Calculated results with some random noise added

We ran approximate r2SCAN on Fe on interstitial sites, q = +3 in wurtzite ZnO (unpaired electrons: 5) (remark: In r2SCAN a form with the displaced host atom further from the guest, or the host further rearranged, lies up to 0.3 eV below the lowest compact form) and found that its migration barrier (within the (0 0 1) plane) is 1.05 eV.